Surrogate-model predictions

Formula; Space group; System; Theory; Remark; Result
monoclinic HfO2; P21/c; Sc substituting for Hf directly beside Cd on the Hf sublattice; ML-HSE06; shallow levels aren't counted; thermodynamic charge transition level (-1/-3) from the valence band 1.5 eV
4H-SiC; P63mc; complex of the Bi-on-C substitution and the N_C substitutional defect at nearest-neighbour separation; estimated HSE06; shallow levels aren't counted; energy of the +2/0 transition above the valence band top 2.14 eV
Hf0.5Zr0.5O2 in hafnia's polar orthorhombic form, with Hf and Zr in alternate (001) planes; -; Ca on Hf's site next to Sc on Hf's site; ML-HSE06; shallow levels aren't counted; (0/-1) level measured from the valence band maximum 0.97 eV
monoclinic ZrO2; -; nearest-neighbour configuration of a single P atom replacing O and Nb at a site normally held by Zr; estimated HSE06; shallow levels aren't counted; transition level above valence band (+8/+6) 1.25 eV
wurtzite GaN; P63mc; N_i interstitial beside a lutetium atom occupying a gallium site; surrogate HSE06; shallow levels aren't counted; transition level above valence band (+3/+2) 0.04 eV
θ-Al2O3; -; nearest-neighbor pair of interstitial Co and Hf at an Al site; ML-estimated HSE06; shallow levels aren't counted; transition level above valence band (+1/0) 5.05 eV
α-quartz SiO2; -; single Si vacancy immediately neighbouring N occupying one O site; ML-HSE06; shallow levels aren't counted; E(-1/-3) − E_VBM 5.39 eV